Machine-learning estimates, not calculations

P42/mnm ZnF2(100) on Fm-3m CaTe(100)
functional: surrogate r2SCAN+rVV10
separation work: 0.6 J m⁻²

tetragonal Ti5Si4(100)/tetragonal KN3(100) stack
functional: surrogate r2SCAN+rVV10
remark: this method failed a lab check: work of separation
separation work: 1.1 J m⁻²

orthorhombic MgSiN2(010)/orthorhombic SrCO3(101) stack
functional: surrogate r2SCAN+rVV10
separation work: 1.2 J m⁻²

hexagonal Nb2AlC(10-10)/cubic PbTe(100) stack
functional: surrogate r2SCAN+rVV10
remark: this method failed a lab check: work of separation
separation work: 1.3 J m⁻²

orthorhombic PtSi(101)/trigonal SrZn2P2(0001) stack
functional: surrogate r2SCAN+rVV10
remark: this method failed a lab check: work of separation
separation work: 1.4 J m⁻²

P-31c Ti6O(10-10) on Pm-3m ErMg(110)
functional: surrogate r2SCAN+rVV10
separation work: 2.8 J m⁻²

tetragonal Nb5Si3(110)/cubic Ir(110) stack
functional: surrogate r2SCAN+rVV10
separation work: 5.7 J m⁻²

cubic PtSn2(110)/cubic Cu(111) stack
functional: surrogate r2SCAN+rVV10
separation work: 2.1 J m⁻²